Within ML-r2SCAN+rVV10, cubic Cu (111)/orthorhombic InBr (110) is found to have a dipole potential step across the interface of 0.64 eV. Within ML-r2SCAN+rVV10, cubic NaCl (100)/orthorhombic MoO₃ (100) is found to have a dipole potential step across the interface of -0.23 eV. Within ML-r2SCAN+rVV10, rhombohedral MgCN₂ (112̄0)/rhombohedral Bi₂Te₃ (0001) is found to have a dipole potential step across the interface of 0.14 eV. hexagonal Cr₂AlC (0001)/tetragonal OsAl₂ (101) was studied in ML-r2SCAN+rVV10, where its dipole potential step across the interface equals 0.38 eV.